Approximate values from a learned model for materials that may not exist (not calculations)

We ran ML-r2SCAN+U on Li2TlCrF8 (space group #65) and found that its average electron effective mass is 1.04 m₀. We ran ML-r2SCAN+rVV10 on MgCd3Br8 (space group #166) and found that its average electron effective mass is 0.32 m₀. When C16H14La4OSe (space group #2) is calculated with ML-r2SCAN+rVV10, the average electron effective mass is 4.8 m₀. We ran ML-r2SCAN on Al2Ge3N4 (space group #4) and found that its average electron effective mass is 0.46 m₀. We ran ML-r2SCAN+rVV10 on B14H12N2O4SZn (space group #2) and found that its average electron effective mass is 5.5 m₀. We ran ML-r2SCAN+rVV10 on Al7H6FNO5 (space group #2) and found that its average electron effective mass is 1.08 m₀. When CaCo(SeO4)2 (space group #148) is calculated with ML-r2SCAN+U, the average electron effective mass is 0.52 m₀. We ran ML-r2SCAN on Rb2NpSi3O9 (space group #176) and found that its average electron effective mass is 18.8 m₀. When SrB12C2 (space group #74) is calculated with ML-r2SCAN, the average electron effective mass is 0.50 m₀. When C15H10ClFO2S (space group #2) is calculated with ML-r2SCAN+rVV10, the average electron effective mass is 7.2 m₀. When RbBrO4 (space group #62) is calculated with ML-r2SCAN, the average electron effective mass is 0.79 m₀. We ran ML-r2SCAN+rVV10 on SbPO2F6 (space group P-1) and found that its average electron effective mass is 1.00 m₀. When Rb2MgCdP2 (space group #115) is calculated with ML-r2SCAN+rVV10, the average electron effective mass is 0.187 m₀. When K4Ba2NaAlW3O15 (space group Ia-3) is calculated with ML-r2SCAN, the average electron effective mass is 3.0 m₀. When Tl2ZrBr4Cl2 (space group #12) is calculated with ML-r2SCAN+rVV10, the average electron effective mass is 1.61 m₀. We ran ML-r2SCAN on CsCr5S8 (space group #1) and found that its average electron effective mass is 2.44 m₀.